Task: estimate the ML-r²SCAN+rVV10 result for C13H11N7O3 (space group P2/c).
Answer: bulk modulus 15.4 GPa

Task: estimate the ML-r2SCAN result for Ba₆Rh₇S₂₁ (space group No. 148).
Answer: bulk modulus 65 GPa

Q: What does ML-r2SCAN give for Y₄SnSb₂ (space group No. 122)?
A: The bulk modulus is 65 GPa.

Task: estimate the ML-r2SCAN result for Hf₂Ta₆Al₃C₅ (space group No. 99).
Answer: bulk modulus 213 GPa

Task: estimate the ML-r2SCAN result for Ta2Fe9 (space group C2/m).
Answer: bulk modulus 183 GPa

Q: What does ML-r2SCAN give for Sc₆NiC₄ (space group No. 63)?
A: The bulk modulus is 122 GPa.

Task: estimate the ML-r2SCAN result for Zn₂CuO₃ (space group No. 44).
Answer: bulk modulus 147 GPa

Task: estimate the ML-r²SCAN+rVV10 result for O12H28N6WS2 (space group P-1).
Answer: bulk modulus 23.8 GPa

Q: What does ML-r²SCAN+rVV10 give for PrPa₃O₈ (space group No. 8)?
A: The bulk modulus is 188 GPa.

Task: estimate the ML-r2SCAN result for Mn₇CoSi₃Ge₄ (space group No. 5).
Answer: bulk modulus 114 GPa

Task: estimate the ML-r²SCAN+rVV10 result for BiTe₂ (space group No. 12).
Answer: bulk modulus 26.2 GPa

Q: What does ML-r2SCAN give for Co₃SnO₆ (space group No. 10)?
A: The bulk modulus is 197 GPa.